Estimated by a model fitted to DFT

Task: estimate the estimated HSE result for In on Hf's site next to interstitial Li in HfO2 (Pca21) (remark: shallow levels aren't counted).
Answer: (+1/0) thermodynamic transition level above the valence band edge 0.44 eV